ML estimates for real and hypothetical materials (not calculations).

When AsOF₃ (P1) is calculated with ML-r²SCAN and r²SCAN+rVV10, the static dielectric constant κ is 4.6.
We ran an ML model of a dielectric-dependent hybrid + spin-orbit coupling on the junction between β-Al₁.₂₅In₀.₅Ga₀.₂₅O₃ and β-Al₀.₇₅In₀.₅Ga₀.₇₅O₃, coherently strained to (001)-oriented β-Al₂O₃ (remark: this method failed a lab check) and found that its electron barrier from β-Al₁.₂₅In₀.₅Ga₀.₂₅O₃ into β-Al₀.₇₅In₀.₅Ga₀.₇₅O₃ is -0.4 eV.